Estimates from a network trained on simulations (not simulated directly):

Ga4 In2 La3 in C2/m, monoclinic by ML-r²SCAN → predicted energy band gap 0.0 eV